Surrogate-model predictions

ML-estimated r2SCAN+rVV10 run on tungsten carbide-structured MoC(10−10)/Ni(111) interface (remark: this method has passed no lab check, and failed one on pairs that react) finished: W_sep = 4.78 J m-2
ML-estimated r2SCAN+rVV10 run on CrB-type NiB(110)/hexagonal SrAs(10-10) (remark: this method failed a lab check: work of separation) finished: W_sep = 1.93 J m-2